Estimates for ideal, clean interfaces

surrogate r2SCAN+rVV10 run on Ge (110) covered by Zr3Si (110) (remark: this method failed a lab check: work of separation) finished: separation work = 3.43 J m-2
surrogate r2SCAN+rVV10 run on Pm-3m Cu3Au(111) on Pm-3m ThTe(111) finished: separation work = 2.59 J m-2
surrogate r2SCAN+rVV10 run on C2 Ni5Ge3(100) on F-43m ZrCoBi(110) (remark: this method failed a lab check: work of separation) finished: separation work = 2.83 J m-2
surrogate r2SCAN+rVV10 run on SiC2N4 (110) covered by CuGaS2 (110) finished: separation work = 0.3 J m-2
surrogate r2SCAN+rVV10 run on BeTe (110) covered by ZrTe3 (10-1) (remark: this method failed a lab check: work of separation) finished: separation work = 0.41 J m-2
surrogate r2SCAN+rVV10 run on HfSi2 (010) covered by LaPd3 (100) finished: separation work = 4.08 J m-2
surrogate r2SCAN+rVV10 run on interface between Pd (001) and VSi2 (0001) (C40 structure) (remark: this method has passed no lab check, and failed one on pairs that react) finished: ideal work of separation (W_sep) = 4.54 J m-2
surrogate r2SCAN+rVV10 run on AlGaAs2 (100) [zincblende (110)] covered by SrSnO3 (010) finished: separation work = 1.95 J m-2
surrogate r2SCAN+rVV10 run on Sr2In2O5 (100) covered by BaNb4O6 (001) (remark: this method failed a lab check: work of separation) finished: separation work = 2.24 J m-2
surrogate r2SCAN+rVV10 run on interface between Pt (111) and Ta-terminated TaN (0001) (tungsten carbide structure) (remark: this method has passed no lab check, and failed one on pairs that react) finished: ideal work of separation (W_sep) = 6.36 J m-2
surrogate r2SCAN+rVV10 run on V(110) on Ta2C(01−11) (anti-CdI2 structure) (remark: this method has passed no lab check, and failed one on pairs that react) finished: ideal work of separation (W_sep) = 4.76 J m-2
surrogate r2SCAN+rVV10 run on Pnma IrSi(011) on P6/mmm ThIr5(10-10) finished: separation work = 3.68 J m-2
surrogate r2SCAN+rVV10 run on rhombohedral LaAlO3 (11-20) covered by ZnSnF6 (01-12) finished: separation work = 1.36 J m-2
surrogate r2SCAN+rVV10 run on ScSe (100) covered by ZrTe5 (010) finished: separation work = 0.55 J m-2
surrogate r2SCAN+rVV10 run on BaNbO3 (100) covered by VRh3 (110) finished: separation work = 2.63 J m-2
surrogate r2SCAN+rVV10 run on Bi2Se3 (0001) covered by fcc Co (111) (remark: this method failed a lab check: work of separation) finished: separation work = 1.15 J m-2
surrogate r2SCAN+rVV10 run on AlF3 (11-20) covered by Sr (10-11) (remark: this method failed a lab check: work of separation) finished: separation work = 0.94 J m-2
surrogate r2SCAN+rVV10 run on CaCl2 (110) covered by Nb3Sn (110) (remark: this method failed a lab check: work of separation) finished: separation work = 0.85 J m-2
surrogate r2SCAN+rVV10 run on I4/mmm Th2N2Te(103) on Immm Rb2PtS2(011) finished: separation work = 0.39 J m-2
surrogate r2SCAN+rVV10 run on YSi (111) covered by Al (100) finished: separation work = 1.9 J m-2
surrogate r2SCAN+rVV10 run on Cu2SnTe3 (101) covered by YCu5 (0001) finished: separation work = 1.78 J m-2
surrogate r2SCAN+rVV10 run on P4/mmm MnPt(101) on R-3 ZnPtF6(01-12) (remark: this method failed a lab check: work of separation) finished: separation work = 1.92 J m-2
surrogate r2SCAN+rVV10 run on tetragonal HfO2 (100) covered by LiBr (100) finished: separation work = 0.92 J m-2
surrogate r2SCAN+rVV10 run on KF (100) covered by TbHg (111) (remark: this method failed a lab check: work of separation) finished: separation work = 0.56 J m-2